Estimated by a model fitted to DFT

surrogate r2SCAN+rVV10 gives P63/mmc MnSb (10-10) grown on R-3c Al2O3 (0001) (remark: this method failed a lab check: work of separation) a work of separation of 0.51 J/m².
surrogate r2SCAN+rVV10 predicts that Pm-3m Cu3Au (111) grown on Pbcn Mo2C (010) has a work of separation of 3.63 J/m².
surrogate r2SCAN+rVV10 gives R-3m MoB2 (10-14) grown on Pm-3m NdHg (100) a work of separation of 3.01 J/m².
surrogate r2SCAN+rVV10 gives P4/mmm MnPd (110) grown on Pnma IrGe (001) a work of separation of 2.86 J/m².
surrogate r2SCAN+rVV10 gives P63/mmc Pt2B (0001) grown on Pa-3 PdAs2 (111) a work of separation of 2.39 J/m².
surrogate r2SCAN+rVV10 predicts that P4/mbm Hf3Si2 (110) grown on Pbam Y4C5 (010) has a work of separation of 3.8 J/m².
surrogate r2SCAN+rVV10 gives Pm-3m PbTiO3(110) on Pm-3m RbGeI3(110) a work of separation of 0.28 J/m².
surrogate r2SCAN+rVV10 predicts that P63/mmc InGaO3 (0001) grown on P-3m1 ZrSe2 (0001) has a work of separation of 0.22 J/m².